Estimated by a model fitted to DFT

formula, functional, remark, work of separation [J/m²]
P4/mmm NbIr(101) on I4/mmm Sr4As2O(001), estimated r2SCAN+rVV10, this method failed a lab check: work of separation, 1.82
I4/mmm OsAl2(001) on P4/mmm K2PdCl4(001), estimated r2SCAN+rVV10, -, 1.8
NbIr3 (111)/NbSb2 (10-1) interface, estimated r2SCAN+rVV10, -, 2.53
ScTaO4 (010)/Ag2BaSnS4 (001) interface, estimated r2SCAN+rVV10, -, 0.6